Learned estimates of DFT results.

We ran ML-r²SCAN+U on BiVO(AsO4) [No. 2] and found that its VB1–VB2 splitting in the spin channel of the VBM is 0.01 eV.
When Ag2InSbSe4 [No. 82] (at 300 K) is calculated with ML-r2SCAN, the lattice thermal conductivity at a grain size of 100 nm is 0.36 W/m·K.
We ran ML-r²SCAN+rVV10 shifted to the HSE06 gap on HoHIBr [No. 160] and found that its refractive index perpendicular to the c axis at 589 nm is 2.3.
We ran ML-r2SCAN on the cubic CdIn2S4 (1 1 1) surface and found that its occupied surface-state level above the bulk VBM is 1.0 eV.